A fitted model's guesses (not simulated directly).

Np2IrPtPbBr15 (space group P63/m) by ML-r²SCAN+rVV10 -> hole mass 7 m₀